Crystal, Space group, Case, Functional, Remark, Transition level above valence band (+1/0) [eV]
MgS, R3m, Mn replacing Mg (Mn_Mg), ML-r²SCAN with HSE06 band edges, further charges may be stable, 0.77
SnS2, R-3m, Nb replacing Sn (Nb_Sn), ML-r²SCAN+rVV10 with HSE06 band edges, further charges may be stable, 1.20
SrAs, P-62m, Mo replacing As (Mo_As), ML-r²SCAN+rVV10 with HSE06 band edges, further charges may be stable, 0.43
Ba2TiS4, Pnma, F replacing S (F_S), ML-r²SCAN+rVV10 with HSE06 band edges, further charges may be stable, 2.38
Mn3Se2S, Cmc21, antisite S on the Mn sublattice (S_Mn), ML-HSE06, further charges may be stable, 0.55
zinc-blende MgTe, -, Mg interstitial (Mg_i), ML-DD-RSH-CAM, further charges may be stable, 3.18
SrCdO3, P63/mmc, Li replacing Sr (Li_Sr), ML-r²SCAN with HSE06 band edges, further charges may be stable, 0.57
chalcopyrite CuInTe2, -, Ni replacing In (Ni_In), ML-HSE06, further charges may be stable, 0.01
AgCuCdSiSe4, I-4, Sr on Ag's site, ML-r²SCAN with HSE06 band edges, further charges may be stable, 1.36
KCu2NbSe4, Ama2, Ba replacing K (Ba_K), ML-HSE06, further charges may be stable, 1.81
VAlO2, R-3m, Si replacing Al (Si_Al), ML-HSE06, further charges may be stable, 1.23
Y3CuGeSe7, P63, Zn on Y's site, ML-HSE06, further charges may be stable, 0.13
Zn2AuSbO6, P42/mmc, Cu in an interstitial position (Cu_i), ML-r²SCAN with HSE06 band edges, further charges may be stable, 2.32
Nd3ScO6, Cmc21, Zr replacing Sc (Zr_Sc), ML-r²SCAN with HSE06 band edges, further charges may be stable; 4f levels left out, 4.49
Be3Al16HgAs16S4, P43212, As vacancy, ML-r²SCAN+rVV10 with HSE06 band edges, further charges may be stable, 1.12
K3BN2, P21/c, N vacancy, ML-HSE06, further charges may be stable, 2.50
ZrS3, Cmcm, F replacing S (F_S), ML-HSE06, further charges may be stable, 1.68
Ca3Al2As4, C2/c, Nd on Ca's site, ML-HSE06, further charges may be stable; 4f levels left out, 1.49
Mg5ZnO6, C2/m, Cr replacing Zn (Cr_Zn), ML-r²SCAN with HSE06 band edges, further charges may be stable, 3.75
CsSnTe2, P-1, Al replacing Sn (Al_Sn), ML-DD-RSH-CAM, further charges may be stable, 0.64
RbBaYSi2O7, P21/c, P replacing Si (P_Si), ML-HSE06, further charges may be stable, 5.43
Na3GaP2, Ibam, S replacing P (S_P), ML-r²SCAN with HSE06 band edges, further charges may be stable, 1.60
Sn(SeO3)2, P21/c, Ca replacing O (Ca_O), ML-HSE06, further charges may be stable, 2.80
RbAgSe4, P212121, H in an interstitial position (H_i), ML-r²SCAN+rVV10 with HSE06 band edges, further charges may be stable, 0.73